Output of a DFT surrogate for possibly hypothetical materials:

| Crystal | Symmetry | Theory | Remark | Result |
|---|---|---|---|---|
| amorphous Si72Co28 oxynitride with 31% N | - | ML-r²SCAN+rVV10 | a learned potential made the glass | Young's modulus 112 GPa |
| As10Ca2Ge5Sr3 | C2/c, monoclinic | ML-r²SCANh | - | estimated band gap 1.22 eV |